orthorhombic VB4 (Pnnm) by ML-r2SCAN meta-GGA → average linear thermal expansivity at T = 300 K 5.4 10⁻⁶/K
orthorhombic Ge2Bi3BAuO12 (Imm2) by ML-r2SCAN+U → formation enthalpy -1.49 eV/atom
film of copper(001) on X2 oxyorthosilicate-structured yttrium orthosilicate (−111) by ML-r2SCAN+rVV10 (remark: this method failed a lab check) → work of separation (WoS) 1.08 J/m2
TbY3SeS2O3 (Cmm2) by ML-r2SCAN meta-GGA → ion-clamped dielectric constant 5.57